Estimates for ideal, clean interfaces

1. AlB2-type YSi2(10-10)/Zr3Te(101) interface: estimated r2SCAN+rVV10 work of separation 2.51 J/m²
2. Fm-3m ScS(100) on Fd-3m Si(100): estimated r2SCAN+rVV10 (remark: this method failed a lab check: work of separation) work of separation 1.97 J/m²